Estimates for ideal, clean interfaces

Within ML-estimated r2SCAN+rVV10, SrTiO3(110) covered by IrO2(110) (remark: this method failed a lab check: work of separation) is found to have an ideal work of separation of 1.36 J m⁻².

Ba2CaWO6(001) covered by SrO(100) was studied in ML-estimated r2SCAN+rVV10, where its ideal work of separation equals 0.94 J m⁻².